RbBa2CrBr8 (P2/m, #10) / ML-r²SCAN+U+rVV10 / valence-band hole effective mass 4 m₀
interface of In0.6875Al0.25Ga0.0625As with InAs grown on InP(110) / ML-HSE06 with spin–orbit coupling (remark: this method failed a lab check) / barrier height for holes going from In0.6875Al0.25Ga0.0625As to InAs -0.3 eV
tetragonal TiAl (001) on top of tetragonal PbTiO3 (100) / ML-r²SCAN+rVV10 with HSE06 band edges (remark: this method failed a lab check) / Schottky barrier Φn 0.2 eV
interface of In0.625Al0.0625Ga0.3125As with AlAsSb (Sb fraction 0.3125) grown on InP(001) / ML-HSE06 with spin–orbit coupling (remark: this method failed a lab check) / barrier height for holes going from In0.625Al0.0625Ga0.3125As to AlAs0.6875Sb0.3125 0.1 eV